Compound	Method	Remark	Estimated optical band gap (Tauc) [eV]
amorphous Ga49P31B20 oxide	ML-r2SCAN with HSE06's shift	a learned potential made the glass; this method failed a lab check	5.25
amorphous 45Bi$_{2}$O$_{3}$-29Nb$_{2}$O$_{5}$-26Al$_{2}$O$_{3}$ (mol%)	ML-r2SCAN with HSE06's shift	a learned potential made the glass; this method failed a lab check	3.80